# Estimates from a network trained on simulations for possibly hypothetical materials (not calculations)

La2Sn2O7 (100)/Bi2OS2 (001) junction, coincidence cell 2 by ML-r2SCAN+rVV10 with HSE06 band edges => VBM of La2Sn2O7 relative to Bi2OS2 -1.70 eV
CaLaH6IrRh in Pm-3m by ML-r²SCAN => bulk modulus B_0 109 GPa
interface of AlxGa1−xAs (x = 0.875) with ZnSe1−xTex (x = 0.5), coherently strained to (001)-oriented InP by ML-HSE06 with spin–orbit coupling (remark: this method failed a lab check) => VBM of Al0.875Ga0.125As relative to ZnSe0.5Te0.5 0.08 eV
Tl2PdAs4Se8 in C2/c by ML-r2SCAN+rVV10 => mean κ_lat at 300 K with no phonon–isotope scattering (r2SCAN phonon BTE) 0.37 W/mK
ZnSe in F-43m, hydrogen interstitial (H_i) by an ML model of the study of a defect (r2SCAN, against HSE06's band edges) (remark: further charges may be stable) => defect formation energy (DFE) with E_F at the center of the band gap, under defect-favoring growth conditions 2.09 eV
Ca4As6O19 in I23, calcium-on-oxygen antisite defect (Ca_O), growth conditions most conducive to defect formation by ML-r2SCAN with HSE06 band edges (remark: further charges may be stable) => formation energy (E_F = E_g/2) 2.68 eV
ScN (100) on top of CaO (100) by ML-r2SCAN+rVV10 (remark: this method failed a lab check) => work per unit area to separate the interface into two free surfaces 0.68 J m-2
NdRuAl2 in P2_1/m by ML-r²SCAN => ρ(300 K) 53 μΩ cm
GaAl12 in Pnnm by ML-r²SCAN => predicted E_gap 0.00 eV
amorphous (ZrO2)0.768(TiO2)0.179(Al2O3)0.053 by ML-r2SCAN+rVV10 (remark: a learned potential made the glass) => volumetric mass density 5.09 g/cc
NaBiGeS3 in P2_1/m by ML-r2SCAN+rVV10 (remark: without LO-TO splitting) => highest Γ-point phonon frequency 308 1/cm
Ti in Ru at 550 K by ML-r²SCAN => grain-boundary segregation free energy ΔG_seg -0.28 eV